ML estimates (not first-principles results).

[ML-r2SCAN meta-GGA] aluminium niobate (space group C2/m, No. 12), at a temperature of 300 K: 100 × τ_4ph⁻¹/τ_total⁻¹ for heat-carrying modes = 3.79
[ML-r2SCAN meta-GGA] SrGa2Ge2O8 (space group P-3, No. 147), at a temperature of 300 K: 100 × τ_4ph⁻¹/τ_total⁻¹ for heat-carrying modes = 14.8
[ML-r²SCAN+U+rVV10] nickel(II) bromide (space group R-3m, No. 166), at a temperature of 300 K: 100 × τ_4ph⁻¹/τ_total⁻¹ for heat-carrying modes = 8.5
[ML-r2SCAN meta-GGA] PbTiSi3O9 (space group P-6c2, No. 188), at a temperature of 300 K: 100 × τ_4ph⁻¹/τ_total⁻¹ for heat-carrying modes = 15.2
[ML-r²SCAN+rVV10] K5AgSb2 (space group R-3m, No. 166), at a temperature of 300 K: 100 × τ_4ph⁻¹/τ_total⁻¹ for heat-carrying modes = 14.4
[ML-r²SCAN+rVV10] Cs2MnSe2 (space group Ibam), at 300 K: 100 × τ_4ph⁻¹/τ_total⁻¹ for heat-carrying modes = 12.8
[ML-r2SCAN meta-GGA] Mn2SnSiAs4 (space group I-4, No. 82), at a temperature of 300 K: 100 × τ_4ph⁻¹/τ_total⁻¹ for heat-carrying modes = 11.0
[ML-r2SCAN meta-GGA] Ba4N2Te (space group Cmcm, No. 63), at a temperature of 300 K: 100 × τ_4ph⁻¹/τ_total⁻¹ for heat-carrying modes = 16.1
[ML-r2SCAN meta-GGA] Na3FeP2 (space group Ibam), at 300 K: 100 × τ_4ph⁻¹/τ_total⁻¹ for heat-carrying modes = 13.0
[ML-r2SCAN meta-GGA] TaN (space group I41md), at 300 K: 100 × τ_4ph⁻¹/τ_total⁻¹ for heat-carrying modes = 4.34
[ML-r²SCAN+rVV10] Mg2SnBr6 (space group P-31m), at 300 K: 100 × τ_4ph⁻¹/τ_total⁻¹ for heat-carrying modes = 14.4
[ML-r2SCAN meta-GGA] lanthanum sesquisulfide (space group P1, No. 1), at a temperature of 300 K: 100 × τ_4ph⁻¹/τ_total⁻¹ for heat-carrying modes = 4.59
[ML-r2SCAN meta-GGA] Sr2Cu2PaS5 (space group C2/m, No. 12), at a temperature of 300 K: 100 × τ_4ph⁻¹/τ_total⁻¹ for heat-carrying modes = 10.9
[ML-r2SCAN meta-GGA] AgTb2CuS4 (space group Cmcm, No. 63), at a temperature of 300 K: 100 × τ_4ph⁻¹/τ_total⁻¹ for heat-carrying modes = 21.3
[ML-r2SCAN meta-GGA] HfIrSb (space group Pc, No. 7), at a temperature of 300 K: 100 × τ_4ph⁻¹/τ_total⁻¹ for heat-carrying modes = 3.96
[ML-r2SCAN meta-GGA] Li3SrSiO3N (space group P-1, No. 2), at a temperature of 300 K: 100 × τ_4ph⁻¹/τ_total⁻¹ for heat-carrying modes = 7.9